We used a machine-learned model to estimate what the named method would give for every value below; these are not calculations or measurements. Some random noise has been added.

Estimated work of separation (relaxed, with the impurity staying on whichever surface gives the lower energy) for the TiAl(101)/Hf-ended orthorhombic perovskite-type SrHfO3(010) stack with B at 2.5 atoms per nm² between the layers (remark: this method failed a lab check: a work of adhesion's change between two substrates) (surrogate r2SCAN+rVV10): about 1.6 J/m2.
Within surrogate HSE06, the defect-pair binding energy for a complex of the C interstitial and interstitial Fe at nearest-neighbour separation in germanium (remark: all defects neutral) comes to 1.7 eV.
The short answer is that the surrogate r2SCAN segregation energy per atom (most stable interface position minus a position inside the semiconductor) for the Mn_i defect sitting between the IrSi film and the SiGe(001) surface (remark: an idealized interface) is about -1.7 eV.
Within the surrogate HSE06 approximation, the binding energy (neutral pair relative to its separate neutral parts, positive if bound) for interstitial Mn paired with Hf at a site normally held by Si at nearest-neighbour distance in SiGe (F-43m) takes the value 0.60 eV.
The short answer is that the surrogate r2SCAN segregation energy for the Ru/SiGe(001) interface with Nb at an interstitial site (remark: an idealized interface) is -2.69 eV.
What does surrogate r2SCAN+rVV10 give for the work of adhesion (energy per area to part the interface into relaxed surfaces, leaving the impurity where the energy is lower) of Pb(001) bonded to NiSi(011) (MnP structure) with 8.1 atoms/nm² of B in between (remark: this method has passed no lab check, and failed one on pairs that react)? 0.70 J/m2.
The surrogate HSE06 prediction for the trap binding energy (last interstitial only, all species neutral, positive if trapped) of interstitial Co held at a vacancy decorated with four Se on adjacent substitutional sites in silicon is 0.53 eV.
Checked the surrogate r2SCAN interface segregation energy (lowest-energy interface site minus semiconductor bulk site) for one Fe atom in an interstitial position at the Si(111) face beneath a layer of NiGe (remark: an idealized interface) and got about -1.9 eV.
